Surrogate-model predictions

estimated HSE06 run on sapphire (Al₂O₃), Mg–Fe defect pair (Mg_Al–Fe_Al) finished: binding energy (positive if they attract) (Fermi level at the conduction band's bottom) = -0.85 eV